Rough figures, taken from calculations and perturbed at random.

The approximate r2SCAN+rVV10 with HSE06 band edges conduction band discontinuity ΔE_c (positive if higher in BiClTe) for a vertical BiClTe/GeBi2Te4 heterostructure of monolayers is about 0.20 eV.
The approximate r2SCAN with HSE06 band edges prediction for the p-SBH of the interface between crystalline Mo3TaC4 and HfO2, with 4.5 O/nm² at the interface (remark: a learned potential made the glass; doubtful) is 3.76 eV.
Evaluating the E_CBM - E(+3/+2) for Al on In's site next to Mo on In's site in bixbyite In2O3 (Ia-3) with approximate HSE06 gives about 0.8 eV.
For a BaTiO3(100) [P4mm]/SrZn2As2(10-11) [P-3m1] heterostructure, approximate r2SCAN+rVV10 with HSE06 band edges gives the valence band discontinuity ΔE_v (positive if higher in BaTiO3) as -3.36 eV.
The valence band discontinuity ΔE_v (positive if higher in Al0.1875Ga0.8125P) for Al0.1875Ga0.8125P/Al0.375Ga0.625P on GaP(001), according to approximate HSE06 + spin-orbit coupling, is 0.18 eV.
For the W_sep for the Pd16S7(110) [I-43m]/Ti2AlC(0001) [P63/mmc] interface, the approximate r2SCAN+rVV10 value is about 4.5 J/m^2.
With exchange and correlation described by approximate r2SCAN, the complex binding energy (energy cost of separating the pair) for Si_Hf[0] + Sr_Hf[0] -> (Si_Hf–Sr_Hf)[0] for the Sr-Si pair (Sr_Hf–Si_Hf) in ZrHfO4 (Pc, modeled as an ordered alloy) (remark: the host may rearrange around Si_Hf–Sr_Hf(0)) is about 1.91 eV.
The approximate HSE06 complex binding energy (energy cost of separating the pair) for neutral pair from neutral constituents for Bi on Ge's site next to Ga on Ge's site in diamond-cubic Ge (Fd-3m) is 0.9 eV.
System: a film of PdZn on GaN(000-1) (remark: this method failed its lab check); functional: approximate r2SCAN with HSE06 band edges; p-SBH: about 1.02 eV.
For B substituting for Ge or Si at the interface between Si0.5Ge0.5 and the Ge(001) substrate (1.55×10¹⁴ cm⁻²) (remark: the alloy is an ordered stand-in), the approximate HSE06 segregation energy relative to bulk germanium is about 0.10 eV.
For the energy of segregation per defect of a (10-12) GB in Ru modeled in a 3-fold cell with its tight site left vacant, approximate r2SCAN (Ansatz, relaxing) yields -0.77 eV.
The approximate r2SCAN (VASP, relaxed) number for the bulk-to-site segregation energy of substitutional S on Ge site 9 (6 Ti and 2 Ge neighbors) in the film of the amorphous Ti0.50Ge0.50/Ge contact (sample 2) is -2.31 eV.
